According to ML-r²SCAN, a (100)-oriented surface of N1 S3 Zn1 (Pm-3m, #221) has a surface energy σ of 0.05 J/m^2.